# Approximate values from a learned model for known or invented materials (not first-principles results)

We ran ML-r2SCAN on a BiMo electrode on a-SiO2 (remark: a learned potential made the glass) and found that its W_sep (unrelaxed) is 0.04 J/m².

When PtO(SeO4) in I-4 is calculated with ML-r2SCAN, the orientation-averaged linear expansion coefficient α(300 K) is 9.6 ppm/K.

When Zn replacing Pb (Zn_Pb) in PbO in Pbcm (at the chemical potential limit most favorable to the defect) is calculated with ML-r2SCAN+rVV10 with HSE06 band edges (remark: further charges may be stable), the formation energy (E_F = E_g/2) is 0.96 eV.

When a BP(110) [F-43m]/Al2O3(01-12) [R-3c] stack is calculated with ML-r2SCAN+rVV10 with HSE06 band edges, the valence-band edge of BP above that of Al2O3 is 4.40 eV.

We ran ML-r2SCAN on K2Np4Tl6TeO17 in P-3 (remark: without LO-TO splitting) and found that its highest Γ-point phonon frequency is 721 1/cm.

We ran ML-r2SCAN+rVV10 on the Al(110) [Fm-3m]/InGaP2(112) [P-4m2] [zincblende (110)] interface (remark: this method failed a lab check) and found that its ideal work of separation is 1.19 J/m².

We ran ML-r2SCAN+rVV10 on a-La34.4Y5.6O60 (remark: a learned potential made the glass) and found that its energy of formation from the elements is -3.67 eV atom⁻¹.

We ran ML-r2SCAN+rVV10 with HSE06 band edges on a Ca2V2O7(100) [P-1]/Ca4Bi2O(001) [I4/mmm] stack and found that its valence-band edge of Ca2V2O7 above that of Ca4Bi2O is -4.62 eV.

When KSiF5 in C2/c is calculated with ML-r2SCAN (remark: without LO-TO splitting), the highest Γ-point phonon frequency is 817 1/cm.

When a (11-20)-oriented surface of Sr6CdSn(CoO3)6 in R-3 is calculated with ML-r2SCAN, the ionisation energy is 3.38 eV.

We ran ML-DD-RSH-CAM on S replacing Sc (S_Sc) in ScTaO4 in Pnc2 (remark: further charges may be stable) and found that its E(+1/0) - E_VBM is 4.57 eV.

When a Zr3Ti electrode on a-SiO2 is calculated with ML-r2SCAN (remark: a learned potential made the glass; this method failed a lab check), the gate electrode EWF is 3.66 eV.

We ran ML-r2SCAN+rVV10 on a-GeSiSe (atomic ratio Ge:Si:Se = 10:29:61) (remark: a learned potential made the glass) and found that its mass density (ρ) is 3.51 g/cm^3.

We ran ML-HSE06 on Zn2NdBiO6 in C2/m and found that its high-frequency relative permittivity is 4.41.

We ran ML-r2SCAN on a (1 0 0)-oriented surface of FeCuB in Cmcm and found that its work function φ is 4.62 eV.

When the PtP2(110) [Pa-3]/Ba2ZrO4(001) [I4/mmm] interface, lattice match 2 is calculated with ML-r2SCAN+rVV10 (remark: this method failed a lab check), the ideal work of separation is 0.88 J/m².

We ran ML-r2SCAN+rVV10 on Mg2SiSn3S10 in P21212 and found that its compression modulus is 37.6 GPa.

We ran ML-r2SCAN+rVV10 on the CdSiAs2(101) [I-42d]/BiInO3(100) [Pna21] interface (remark: this method failed a lab check) and found that its ideal work of separation is 0.85 J/m².

We ran ML-r2SCAN+rVV10 on F-43m SiGe(110) on P21/c SrBiO3(10-1) (remark: this method failed a lab check) and found that its ideal work of separation is 2.93 J/m².

When PdTe4 in P1 is calculated with ML-r2SCAN, the bare plasma frequency ω_pl is 3.65 eV.

We ran ML-r2SCAN+rVV10 on the (011) surface of SnP2S4 in P1 and found that its E_surf is 0.23 J/m².

We ran ML-r2SCAN on NaTa3O8 in C2/m and found that its electron effective mass m* is 1.15 mₑ.

We ran ML-r2SCAN+rVV10 on TiSrC metallic glass (atomic ratio Ti:Sr:C = 49:20:31, 1.795 g/cc) (remark: a learned potential made the glass) and found that its Young's modulus of elasticity is 58 GPa.

When a-GeSiAsTeSe (atomic ratio Ge:Si:As:Te:Se = 20:16:25:34:5) is calculated with ML-r2SCAN+D3 (remark: a learned potential made the glass), the form. energy is 0.05 eV atom⁻¹.

We ran ML-r2SCAN+rVV10 on a-Y37.3Nb2O60.8 (remark: a learned potential made the glass) and found that its mass density (ρ) is 5.12 g/cm^3.

When Pd20Te7(01-12) [R-3] on a HfSiO4(100) [I41/amd] substrate is calculated with ML-r2SCAN+rVV10 with HSE06 band edges (remark: this method failed a lab check), the Schottky barrier to the conduction band is 3.17 eV.

When a-GeTeSeS (atomic ratio Ge:Te:Se:S = 31:41:9:19) is calculated with ML-r2SCAN+rVV10 (remark: a learned potential made the glass), the Young's modulus of elasticity is 20.2 GPa.

We ran ML-r2SCAN on CsHf3Ir2Sn in I4/mmm and found that its predicted E_gap is 0.00 eV.

When Br replacing O (Br_O) in Sr2(NO3)(OH)3 in P-62m is calculated with ML-r2SCAN with HSE06 band edges (remark: further charges may be stable), the E(0/-1) - E_VBM is 2.69 eV.

When Sr4PtTi2O10 in Cmcm is calculated with ML-HSE06, the heat of formation is -2.74 eV atom⁻¹.

When the Ga0.5In0.5As/In0.4375Al0.4375Ga0.125As interface (substrate: GaSb(001)) is calculated with ML-HSE06 + SOC (remark: this method failed a lab check), the conduction-band edge of In0.4375Al0.4375Ga0.125As above that of In0.5Ga0.5As is 0.45 eV.

When B28H24Sb2S2 in P-1 is calculated with ML-HSE06, the predicted E_gap is 3.75 eV.